ML-r2SCAN predicts that Co5 Ge10 Sc2 Zn2 (Pm) has an interband ε2 (0.5 eV) of 32.4.
ML-r2SCAN gives CaScNb2In4Ni4 (P4mm) a daylight through a 10 nm film of 20.6 %.
ML-r²SCAN+U and HSE06 predicts that Co3 Ni3 O8 Rb1 (I-42d) has a largest shear thickness coupling k2 of 0.4 %.
ML-r²SCAN+rVV10 predicts that Rb1 Rh1 S2 (R-3m) has a vibrational free energy (50 K) of 37.5 meV/atom.